Estimates, from a fitted model

# ML-estimated Young's modulus [gigapascals]; ML-estimated Debye temperature Θ_D [K]
Ti0.3168V0.0432Nb0.43Cr0.21C: 455 800
Ti3Si0.51Sn0.49C2: 299 682
Rb2CuO2: 39.5 217
Mg2Ge0.98Sn0.02O4: 200 639
V2Se5: 51 219
Ca0.29MnDy0.71O3: 206 506
HfNbTaIrVC5: 381 492
CoSbO: 195 411
Cu6Al5: 155 422
Sr8Ga5.8Si10Ge30.2: 85 299
CaZr4Cu3O12: 234 570
Pd1.9Mn0.1Si: 142 290
RbYO2: 135 400
ScCr2C: 216 551
BaTi4Cu3O12: 235 552
TiHCN: 151 575